Estimated by a model fitted to DFT

Within ML-estimated r²SCAN+rVV10, cubic YH₂(111) covered by trigonal IrGe₄(101̄1) is found to have an interface separation energy of 1.9 J/m2. Within ML-estimated r²SCAN+rVV10, trigonal Ta₂C(011̄1) covered by orthorhombic SrRuO₃(010) is found to have an interface separation energy of 4.5 J/m2. Fm-3m Rh2P(100) on R-3m Bi3Se4(0001) was studied in ML-estimated r²SCAN+rVV10, where its interface separation energy equals 2.4 J/m2. the WSi-ended W₅Si₃(110) (W5Si3 structure)–Tl(0001) interface was studied in ML-estimated r²SCAN+rVV10 (remark: this method has passed no lab check, and failed one on pairs that react), where its work of interfacial separation per unit area equals 1.9 J/m2. cubic TiPtGe(100) covered by hexagonal Na₃As(0001) was studied in ML-estimated r²SCAN+rVV10, where its interface separation energy equals 1.1 J/m2. Within ML-estimated r²SCAN+rVV10, tetragonal AlInP₂(112) [zincblende (110)] covered by cubic NbC(100) (remark: this method failed a lab check: work of separation) is found to have an interface separation energy of 0.9 J/m2. R-3m RbErO2(0001) on R-3c InF3(01-12) was studied in ML-estimated r²SCAN+rVV10, where its interface separation energy equals 0.6 J/m2. cubic CsBr(110) covered by rhombohedral Sb₂Te₃(0001) was studied in ML-estimated r²SCAN+rVV10, where its interface separation energy equals 0.2 J/m2. cubic AlP(110) covered by chalcopyrite CaGeN₂(110) was studied in ML-estimated r²SCAN+rVV10, where its interface separation energy equals 1.6 J/m2. fcc Ag(100) covered by TaN(112̄0) (P6̄2m) was studied in ML-estimated r²SCAN+rVV10, where its interface separation energy equals 1.6 J/m2. orthorhombic YF₃(101) covered by rhombohedral RbLaSe₂(0001) was studied in ML-estimated r²SCAN+rVV10, where its interface separation energy equals 0.2 J/m2. Within ML-estimated r²SCAN+rVV10, Li(110) on MoSi2(001) (molybdenum disilicide structure) (remark: this method has passed no lab check, and failed one on pairs that react) is found to have a work of interfacial separation per unit area of 2.3 J/m2. Within ML-estimated r²SCAN+rVV10, rhombohedral Ba₃Nb₂O₈(0001) covered by cubic PrB₆(111) (remark: this method failed a lab check: work of separation) is found to have an interface separation energy of 0.8 J/m2. defect chalcopyrite ZnIn₂Te₄(001) covered by rhombohedral LaCuO₃(011̄2) was studied in ML-estimated r²SCAN+rVV10 (remark: this method failed a lab check: work of separation), where its interface separation energy equals 1.4 J/m2. Within ML-estimated r²SCAN+rVV10, bcc K(111) covered by rhombohedral SrSn₂As₂(0001) is found to have an interface separation energy of 0.6 J/m2. Within ML-estimated r²SCAN+rVV10, monoclinic Ta₂Te₃(201̄) covered by CsCl-type PrHg(100) is found to have an interface separation energy of 1.6 J/m2.